A fitted model's guesses

Ag2Lu2HfO6 (#12) | ML-DFT-r2SCAN | predicted energy gap: 2.78 eV
BaCdInBi2(10-17) surface (#166) | ML-DFT-r2SCAN | E_vac − EF: 3.61 eV
Mn3Ir(0001) surface (#194) | ML-DFT-r2SCAN | surface energy: 1.82 J m⁻²
ErBS3(010) surface (#62) | ML-DFT-r2SCAN (remark: 4f levels left out) | E_vac − E_VBM: 6.50 eV
single-layer α-In2Se3 (tetrahedral In down)/TaS2 | ML-r2SCAN+rVV10 | energy per unit area to separate the interface into unrelaxed slabs: 0.25 J m⁻²
interface between Hf3W and HfO2 | ML-DFT-r2SCAN (remark: a learned potential made the glass; this method failed a lab check) | effective workfunction Φ_eff: 3.49 eV
BaCaNb3InO10 (#19) | ML-DFT-HSE06 | predicted energy gap: 2.06 eV
amorphous Ta40Nb34Al26 oxide | ML-r2SCAN with HSE06's shift (remark: a learned potential made the glass; this method failed a lab check) | predicted optical band gap (Tauc): 4.43 eV
PdCu/InAlP2(001) contact | ML-DFT-r2SCAN | energy per unit interface area: -0.09 J m⁻²
SrSnZn3 (#107) | ML-DFT-r2SCAN | formation energy: -0.36 eV per atom
Cu2InAlSe4 (#82), Si_Al | ML-DFT-HSE06 (remark: further charges may be stable) | acceptor level (0/−1) above Ev: 1.65 eV
Zn2TaN3 (#36), H_i | an ML model of the study of a defect (r2SCAN, against HSE06's band edges) (remark: further charges may be stable) | E_form (mid-gap Fermi level, growth conditions favoring the defect): 1.01 eV
amorphous Si46Mg37Ni17 oxide | ML-r2SCAN+rVV10 (remark: a learned potential made the glass) | volumetric mass density: 2.99 g/cc
Rh(001) on Sn-ended SrSnO3(010) (orthorhombic perovskite structure) | ML-r2SCAN+rVV10 with HSE06 band edges | n-type SBH: 1.30 eV
EuNiN (#131), Va_N (q = 0), nitrogen-rich environment | ML-DFT-r2SCAN | energy of formation: 2.97 eV
C12H13NO5 (#2) | ML-DFT-r2SCAN | average electron effective mass: 7.3 m_0
ScMo2O6 (#14) | ML-DFT-r2SCAN | room-temperature resistivity: 62 μΩ cm
Zr2Ni9Sc (#123) | ML-DFT-r2SCAN | predicted energy gap: 0.00 eV
ZrNbPo2 (#11) | ML-DFT-r2SCAN | room-temperature resistivity: 103 μΩ cm
CsTaHgFeTe3 (#11) | ML-DFT-r2SCAN | room-temperature resistivity: 166 μΩ cm
W(110) on Sr-ended SrHfO3(101) (orthorhombic perovskite structure) | ML-r2SCAN+rVV10 (remark: this method failed a lab check) | work of separation (WoS): 1.23 J m⁻²
Hf3Be2Ge2Bi2 (P-3m1) | ML-DFT-r2SCAN | predicted energy gap: 0.00 eV
η-carbide Mo4Ni2C | ML-DFT-r2SCAN (remark: without LO-TO splitting) | highest phonon wavenumber at q = 0 (without LO–TO splitting): 638 cm-1
La2Pd2O5(110)/Ca3Ti2O7(100) heterojunction | ML-r2SCAN+rVV10 with HSE06 band edges | valence-band offset (film minus the substrate): 0.99 eV
Mn2Si3W(PO4)6 (P1) | ML-r2SCAN+U | predicted energy gap: 1.64 eV
amorphous tellurium scandium oxynitride (Te0.92Sc0.08O1.063N0.598) | ML-r2SCAN+rVV10 (remark: a learned potential made the glass) | volumetric mass density: 5.22 g/cc
2L-CuCl(OH) | ML-r2SCAN+rVV10 (remark: this method failed a lab check) | interlayer separation energy: 0.449 J m⁻²
Sr2BeSb2 (#72) | ML-r2SCAN+rVV10 | predicted energy gap: 0.61 eV
Y3SeO7(010) surface (#20) | ML-DFT-r2SCAN | E_vac − EF: 4.68 eV
Y3Cu2Pt3In (Amm2) | ML-DFT-r2SCAN | free-carrier plasma frequency: 3.91 eV
Rb10Am2HfO10 (#12) | ML-DFT-r2SCAN (remark: without LO-TO splitting) | highest phonon wavenumber at q = 0 (without LO–TO splitting): 584 cm-1
Zr3TiO8 (#121), Mn_Zr | ML-r2SCAN with HSE06 band edges (remark: further charges may be stable) | acceptor level (0/−1) above Ev: 2.34 eV